Calculated results with some random noise added

{"compound": "zinc-blende Si0.5Ge0.5", "system": "P atom occupying a Si lattice site next to a Si vacancy, an ordered alloy", "method": "approximate HSE06 hybrid DFT", "remark": "P_Si–v_Si(+1) can rearrange into a lower defect; P_Si–v_Si can rearrange into a lower defect; P_Si(+1) can rearrange into a lower defect", "binding energy Eb for P_Si[+1] + V_Si[0] ⇌ (P_Si-V_Si)[+1] (positive means attraction) [eV]": -0.14}
{"compound": "monoclinic HfO2", "space_group": "P21/c", "system": "Lu on Hf's site next to Lu on Hf's site", "method": "approximate HSE06 hybrid DFT", "binding energy Eb for Fermi level at the conduction band minimum (positive means attraction) [eV]": -0.25}
{"compound": "cubic CaF2", "system": "O atom occupying a F lattice site next to an Y atom occupying a Ca lattice site", "method": "approximate HSE06 hybrid DFT", "remark": "the host may rearrange around O_F–Y_Ca(-2); the host may rearrange around Y_Ca(-1)", "binding energy Eb for O_F[-1] + Y_Ca[-1] ⇌ (O_F-Y_Ca)[-2] (positive means attraction) [eV]": 0.3}
{"compound": "low quartz (SiO2)", "system": "C atom occupying an O lattice site next to a Ga atom occupying a Si lattice site", "method": "approximate HSE06 hybrid DFT", "remark": "C_O–Ga_Si(-3) may not be converged; C_O–Ga_Si can rearrange into a lower defect", "binding energy Eb for Fermi level at the conduction band minimum (positive means attraction) [eV]": -1.42}
{"compound": "ordered Hf0.5Zr0.5O2", "space_group": "Pc, No. 7", "system": "F atom occupying an O lattice site next to a Ta atom occupying a Hf lattice site, an ordered alloy", "method": "approximate HSE06 hybrid DFT", "binding energy Eb for F_O[+1] + Ta_Hf[+1] ⇌ (F_O-Ta_Hf)[+2] (positive means attraction) [eV]": -0.07}
{"compound": "cubic Y2O3", "space_group": "Ia-3", "system": "Zr on Y's site next to a vacancy of O", "method": "approximate HSE06 hybrid DFT", "binding energy Eb for neutral defects (positive means attraction) [eV]": 0.54}
{"compound": "2H-WSe2", "space_group": "P63/mmc", "system": "O on Se's site next to Re on W's site", "method": "approximate HSE06 hybrid DFT", "remark": "the donor level of Re_W is probably too deep", "binding energy Eb for O_Se[0] + Re_W[-1] ⇌ (O_Se-Re_W)[-1] (positive means attraction) [eV]": -0.15}
{"compound": "wurtzite AlN", "space_group": "P63mc", "system": "Ga on Al's site next to Ge on Al's site", "method": "approximate HSE06 hybrid DFT", "binding energy Eb for Ga_Al[0] + Ge_Al[-1] ⇌ (Ga_Al-Ge_Al)[-1] (positive means attraction) [eV]": 0.1}
{"compound": "sinoite (Si2N2O)", "system": "N-on-O antisite next to a N-on-O antisite", "method": "approximate HSE06 hybrid DFT", "binding energy Eb for N_O[0] + N_O[+1] ⇌ (N_O-N_O)[+1] (positive means attraction) [eV]": 2.77}
{"compound": "B4 ZnO", "system": "In atom occupying a Zn lattice site next to a Si atom occupying a Zn lattice site", "method": "approximate HSE06 hybrid DFT", "binding energy Eb for Fermi level in the middle of the gap (positive means attraction) [eV]": -0.9}
{"compound": "tungstenite (WS2)", "space_group": "P6_3/mmc, No. 194", "system": "Cl atom occupying a S lattice site next to a Mo atom occupying a W lattice site", "method": "approximate HSE06 hybrid DFT", "binding energy Eb for Fermi level at the valence band maximum (positive means attraction) [eV]": -0.04}
{"compound": "β-Ga2O3", "space_group": "C2/m", "system": "Li on Ga's site next to Si on Ga's site", "method": "approximate HSE06 hybrid DFT", "binding energy Eb for neutral defects (positive means attraction) [eV]": 3.28}
{"compound": "bixbyite In2O3", "space_group": "Ia-3", "system": "Sn on In's site next to W on In's site", "method": "approximate HSE06 hybrid DFT", "binding energy Eb for neutral defects (positive means attraction) [eV]": -0.82}
{"compound": "romarchite (SnO)", "system": "Y atom occupying a Sn lattice site next to a Sn vacancy", "method": "approximate HSE06 hybrid DFT", "binding energy Eb for Y_Sn[+1] + V_Sn[-2] ⇌ (Y_Sn-V_Sn)[-1] (positive means attraction) [eV]": 0.61}
{"compound": "zinc-blende ZnSe", "system": "zinc divacancy", "method": "approximate HSE06 hybrid DFT", "remark": "v_Zn–v_Zn(0) can rearrange into a lower defect; the host may rearrange around v_Zn–v_Zn(0); v_Zn–v_Zn can rearrange into a lower defect", "binding energy Eb for V_Zn[0] + V_Zn[0] ⇌ (V_Zn-V_Zn)[0] (positive means attraction) [eV]": 1.44}
{"compound": "InGaZnO4", "space_group": "P2/m, No. 10", "system": "Li atom occupying a Zn lattice site next to H in an interstitial position, an ordered alloy", "method": "approximate HSE06 hybrid DFT", "binding energy Eb for Li_Zn[-1] + H_i[+1] ⇌ (Li_Zn-H_i)[0] (positive means attraction) [eV]": 0.65}